Mo(110)–4H-type SiC(10−10) interface by ML-r²SCAN+rVV10 with HSE06 band edges => electron injection barrier 1.56 eV
MgCoO2 (space group R-3m) by ML-HSE06 (remark: without LO-TO splitting) => highest Γ-point phonon frequency 564 1/cm
Sr3SnO4 (space group P21/m) by ML-r²SCAN => heat of formation -2.60 eV atom⁻¹
Mn (space group I-43m), dilute In solute by ML-r²SCAN => solution enthalpy referenced to the pure solute element -0.15 eV